{"compound": "Ba₂Ga₂O₅", "space_group": "#99", "system": "(101) surface plane", "method": "ML-r2SCAN+rVV10", "specific surface energy [J/m^2]": 1.01}
{"compound": "Tm2Pd3In", "space_group": "P-3m1", "method": "ML-r²SCAN", "Drude plasma energy ħΩ_p [eV]": 4.55}
{"compound": "Rh₃Ir₂", "space_group": "#186", "method": "ML-r²SCAN", "Drude plasma energy ħΩ_p [eV]": 8.35}
{"compound": "R3̄m RbErO₂ (101̄4) on Fm3̄m CeO₂ (111)", "method": "ML-r2SCAN+rVV10 with HSE06 band edges", "remark": "4f levels left out", "valence band offset ΔEv (positive if lower in CeO₂) [eV]": 0.66}
{"compound": "Si channel with a Si₀.₈Sc₀.₂O₁.₉ dielectric", "method": "ML-r2SCAN with hybrid band edges", "remark": "a learned potential made the glass; this method failed a lab check", "conduction band offset (Si₀.₈Sc₀.₂O₁.₉ relative to Si) [eV]": 2.72}
{"compound": "HfO₂ covered by largely disordered Tc₃Pb", "method": "ML-r²SCAN", "remark": "a learned potential made the glass; this method failed a lab check", "effective metal work function [eV]": 4.27}
{"compound": "LaScO₃–Y₀.₅La₀.₅ScO₃ heterointerface on KTa₀.₇₅Sb₀.₂₅O₃(001)", "method": "an ML model of a dielectric-dependent hybrid + spin-orbit coupling", "remark": "this method failed a lab check", "conduction band offset ΔEc (positive if lower in LaScO₃) [eV]": 0.08}
{"compound": "LaHfSbO5", "space_group": "P21/c", "method": "ML-r2SCAN+rVV10", "estimated energy band gap [eV]": 3.22}
{"compound": "W3V on amorphous ZrO2", "method": "ML-r²SCAN", "remark": "a learned potential made the glass; this method failed a lab check", "effective metal work function [eV]": 4.01}
{"compound": "NbF5", "space_group": "C2/c", "method": "ML-r2SCAN+rVV10", "effective mass of electrons [m0]": 7.6}
{"compound": "R3̄m AgInO₂ (011̄2) grown on Cmcm TaB (010)", "method": "ML-r2SCAN+rVV10", "remark": "this method failed a lab check", "ideal work of separation (W_sep) [J/m^2]": 3.78}
{"compound": "MgSe₀.₅S₀.₅–Al₀.₄₃₇₅In₀.₅₆₂₅As heterointerface on Ge(110)", "method": "ML-HSE06 + spin-orbit coupling", "remark": "this method failed a lab check", "conduction band offset ΔEc (positive if lower in MgS₀.₅Se₀.₅) [eV]": -0.45}
{"compound": "FeCo₂Si/Si (110) metal-semiconductor junction, with interfacial S", "method": "ML-r²SCAN", "specific interfacial energy [J/m^2]": 1.75}
{"compound": "YAl3C3", "space_group": "Pnma", "method": "ML-r²SCAN", "remark": "without LO-TO splitting", "highest-frequency Γ mode without LO–TO splitting [cm⁻¹]": 832}
{"compound": "La5Cd2HgSbPt5", "space_group": "Pmmm", "method": "ML-r²SCAN", "Drude plasma energy ħΩ_p [eV]": 3.08}
{"compound": "Y₃PdAl₂", "space_group": "#123", "method": "ML-r²SCAN", "shear elastic modulus [GPa]": 35.0}
{"compound": "CuMn₂S₄", "space_group": "#227", "system": "neutral sulfur vacancy (V_S), under sulfur-rich conditions", "method": "ML-r2SCAN+rVV10", "ΔEf [eV]": 1.71}
{"compound": "Ba₃GaO₅", "space_group": "#140", "system": "(101) surface plane", "method": "an ML model of the study of adsorption in HSE06+D4 (starting from r2SCAN's structures)", "ΔE_H* (HSE06+D4) [eV]": -2.98}
{"compound": "Sr₂Mg₃S₅", "space_group": "#143", "method": "ML-r²SCAN", "bulk elastic modulus [GPa]": 54}
{"compound": "Tc₈RhGe", "space_group": "#38", "system": "(001) surface plane", "method": "an ML model of the study of adsorption in HSE06 (starting from r2SCAN's structures)", "ΔE_ads(CH₃) at the HSE06 level [eV]": 0.42}
{"compound": "Hf₃Mg₁₆ZnIn₂₁Sn₇", "space_group": "#107", "method": "ML-PBEsol + spin-orbit coupling", "resistivity ρ at 300 K [micro-ohm cm]": 31.3}
{"compound": "CoAl (110) on sinoite-structured Si₂N₂O (110)", "method": "ML-r2SCAN+rVV10", "remark": "this method failed a lab check", "separation work [J/m^2]": 1.95}
{"compound": "Sr₈ScSn₉RhO₂₉", "space_group": "#11", "method": "ML-r²SCAN", "effective mass of holes [m0]": 6.5}
{"compound": "WPd₄Ag₃", "space_group": "#59", "method": "ML-r²SCAN", "Drude plasma energy ħΩ_p [eV]": 4.06}